Calculated results with some random noise added

{"formula": "beta-Ga₂O₃", "sg": "C2/m, #12", "case": "C_O-Hf_Ga pair", "xc": "approximate HSE06 hybrid DFT", "remark": "the host may rearrange around C_O–Hf_Ga(+3); the host may rearrange around C_O–Hf_Ga(+2)", "trap level Et − Ev (3+/2+) [eV]": 1.87}